amorphous Ge28Ga16Si6S50 | ML-HSE06 (remark: a learned potential made the glass) | predicted gap without tail states: 2.22 eV
YFeAu5 [P4/mmm] | ML-r²SCAN | predicted band gap: 0.00 eV
cubic Hf [I$\bar{4}$3m], S at infinite dilution | ML-r²SCAN | heat of solution from its element: -0.73 eV
92ZrO$_{2}$·8TiO$_{2}$ glass | ML-r2SCAN+rVV10 (remark: a learned potential made the glass) | density: 5.42 g/cm³